Calculated results with some random noise added

approximate r2SCAN predicts that interstitial sulfur diffusion in HfO2 (P21/c) (monoclinic, charge +2) has a migration energy (within the (1 0 0) plane) of 2.56 eV.
approximate HSE06 gives B on C's site next to O on C's site in 4H-SiC a binding energy of the complex formed via B_C(-1) + O_C(+1) → B_C–O_C(0) of 0.46 eV.